# Learned estimates of DFT results for real and hypothetical materials (not calculations)

When Sr3CrTe8Pd5 (space group P21/c) is calculated with ML-DFT-HSE06, the predicted VBM–CBM gap is 0.0 eV. When Zn2Sc2O5 (space group P63/mmc) is calculated with ML-DFT-HSE06, the predicted VBM–CBM gap is 4.0 eV. When AuPdPb (space group F-43m) is calculated with ML-DFT-HSE06, the predicted VBM–CBM gap is 0.0 eV. We ran ML-DFT-HSE06 on SrIn2Sn6Te6Se3 (space group Imm2) and found that its predicted VBM–CBM gap is 0.1 eV.